Values estimated by a neural network for possibly hypothetical materials (not simulated directly)

ordered ZnTe₀.₅Se₀.₅ (R3m, no. 160), lithium-for-zinc substitution by an ML model of the study of a defect (r2SCAN+rVV10, against HSE06's band edges) (remark: further charges may be stable) => energy of formation of the defect with the Fermi energy at the gap centre, in the growth limit that favours it -0.12 eV
Be₂Si₂As₃N (C2, no. 5), beryllium-on-silicon antisite defect, in the growth limit that most favours this defect by ML-r2SCAN with HSE06 band edges (remark: further charges may be stable) => E_form (E_F at midgap) 0.69 eV
GaCuTeS (I2₁2₁2₁, no. 24), magnesium-for-copper substitution, in the growth limit that most favours this defect by ML-r2SCAN+rVV10 with HSE06 band edges (remark: further charges may be stable) => E_form (E_F at midgap) 0.75 eV
KAgHgGeS4 (I-4), Ag vacancy, in the growth that favours it most by ML-r2SCAN with HSE06 band edges (remark: further charges may be stable) => E_form (E_F at midgap) 0.12 eV
Zn₂Sr₂As₃ (C2/m, no. 12), oxygen-for-arsenic substitution, in the growth limit that most favours this defect by ML-r2SCAN with HSE06 band edges (remark: further charges may be stable) => E_form (E_F at midgap) 2.00 eV
Ba3Al3As5 (R-3c), Zr on Al's site, in the growth that favours it most by ML-r2SCAN+rVV10 with HSE06 band edges (remark: further charges may be stable) => E_form (E_F at midgap) 1.17 eV
AlZn₂CuSe₄ (I4̄2m, no. 121), iodine-for-selenium substitution, in the growth limit that most favours this defect by ML-r2SCAN with HSE06 band edges (remark: further charges may be stable) => E_form (E_F at midgap) 1.41 eV
Zr₂PdS₄ (Cm, no. 8), copper interstitial defect by an ML model of the study of a defect (r2SCAN+rVV10, against HSE06's band edges) (remark: further charges may be stable) => energy of formation of the defect with the Fermi energy at the gap centre, in the growth limit that favours it 0.36 eV
MoRa₂SbO₆ (R3̄, no. 148), chlorine-for-oxygen substitution, in the growth limit that most favours this defect by ML-r2SCAN with HSE06 band edges (remark: further charges may be stable) => E_form (E_F at midgap) 3.23 eV
NbInCu₂Te₄ (I4̄2m, no. 121), hydrogen interstitial defect, in the growth limit that most favours this defect by ML-r2SCAN+rVV10 with HSE06 band edges (remark: further charges may be stable) => E_form (E_F at midgap) 1.39 eV
Sc2Ti7TcIrO22 (P21212), interstitial Sc, in the growth that favours it most by ML-r2SCAN with HSE06 band edges (remark: further charges may be stable) => E_form (E_F at midgap) 2.65 eV
yttrium pentaphosphide (P2₁/m, no. 11), antimony-for-phosphorus substitution, in the growth limit that most favours this defect by ML-r2SCAN with HSE06 band edges (remark: further charges may be stable) => E_form (E_F at midgap) 0.57 eV
Tm₈Te₃Se₃S₃O₃ (C222₁, no. 20), vacancy on the thulium sublattice, in the growth limit that most favours this defect by ML-r2SCAN with HSE06 band edges (remark: further charges may be stable) => E_form (E_F at midgap) 1.39 eV
ordered In₀.₂₅Ga₀.₇₅As (I4̄2m, no. 121), fluorine interstitial defect by an ML model of the study of a defect (r2SCAN+rVV10, against HSE06's band edges) (remark: further charges may be stable) => energy of formation of the defect with the Fermi energy at the gap centre, in the growth limit that favours it 1.10 eV
GaCdAsSe (R3m, no. 160), vacancy on the selenium sublattice, in the growth limit that most favours this defect by ML-r2SCAN+rVV10 with HSE06 band edges (remark: further charges may be stable) => E_form (E_F at midgap) 0.94 eV
UTe₁₅O₄₈ (R3̄, no. 148), uranium-on-oxygen antisite defect, in the growth limit that most favours this defect by ML-r2SCAN with HSE06 band edges (remark: further charges may be stable) => E_form (E_F at midgap) 4.43 eV